Machine-learning estimates, not calculations

* Mg (0001) (P63/mmc)/Pd5B2 (100) (C2/c) stack: ML-r2SCAN+rVV10 work of separation 2.9 J/m²